formula, space group, method, spacing between the uppermost valence band and the next one of like spin [eV]
TlNpSn2Cl8, P-1, ML-r²SCAN+rVV10, 0.06
Cs4MnSbCl12, P4/mmm, ML-r²SCAN+U+rVV10, 0.81
C14H14NiN2O6, P-1, ML-r²SCAN+rVV10, 0.21
Bi2CuGeO6, P21/c, ML-r2SCAN, 0.00
Mg6Zn3Co4W3O24, P-1, ML-r²SCAN+U, 0.02
CaCrF4, I4/mcm, ML-r²SCAN+U, 0.00
Fe4O2SeS, Cc, ML-r2SCAN, 0.05
C22H28MnBr4O6, P-1, ML-r²SCAN+rVV10, 0.26
KUCl6, C2, ML-r²SCAN+U, 0.76
NiGeMo2Ir2O12, C2/c, ML-r²SCAN+U, 0.02
CrBiSe3, Pnma, ML-r²SCAN+rVV10, 0.02
CrTi(BO3)2, R-3, ML-r²SCAN+U, 1.03
Bi2NiCeO6, R3, ML-r²SCAN+U, 0.04
C14H16CuTe2O6, P21/c, ML-r²SCAN+rVV10, 0.02
Na2NbReF8, Pmmm, ML-r²SCAN+U, 0.05
NiNb2Se2O10, P-1, ML-r²SCAN+U, 0.06
Cs2Cu3GeF12, R-3m, ML-r2SCAN, 0.05
V9As3O20F7, P21, ML-r²SCAN+U, 0.01
CaMnNiHgF10, P4/nmm, ML-r²SCAN+U, 0.00
In2Fe3HAs6O22, P-1, ML-r²SCAN+U, 0.02
Rb6Mg2CuO9, P63mc, ML-r²SCAN+U, 0.00
Zn3Co3Si4Ge2O18, Cc, ML-r²SCAN+U, 0.01
SnVCl6, P-31c, ML-r²SCAN+U+rVV10, 0.00
Li2CaMnCl6, R3, ML-r²SCAN+U+rVV10, 0.01